Estimates for ideal, clean interfaces

| formula | functional | remark | ideal work of separation [J m-2] |
|---|---|---|---|
| F4̄3m InP(110) with a P4₁32 Nb₃Al₂C(110) overlayer | ML-predicted r2SCAN+rVV10 | this method failed a lab check: work of separation | 2.27 |
| Pm-3m NdZn(100) on Fm-3m CsF(100) | ML-predicted r2SCAN+rVV10 | this method failed a lab check: work of separation | 0.61 |